Estimated by a model fitted to DFT

* zinc oxide (ZnO), Mo hopping between interstitial positions, 3+ charge state: ML-predicted HSE06 hybrid DFT migration barrier 1.31 eV
* rhombohedral yttrium oxyfluoride, vacancy-assisted diffusion of substitutional Sr on Y sites, 4- charge state: estimated r2SCAN meta-GGA migration barrier 3.01 eV
* Si in Fd-3m, Sr migration by the vacancy mechanism, diamond-cubic, on Si's site, paired with a vacancy of Si, charge +2: ML-HSE06 hybrid DFT migration barrier 2.39 eV
* HfO2 in P21/c, N migration by the vacancy mechanism, monoclinic, on O's site, paired with a vacancy of O, charge +1: estimated r2SCAN meta-GGA migration barrier 2.27 eV